Output of a DFT surrogate (not first-principles results):

C4Ni7Sn6 [Fmm2] by ML-r2SCAN => magnitude of the spin polarisation P at the Fermi energy 4.4 %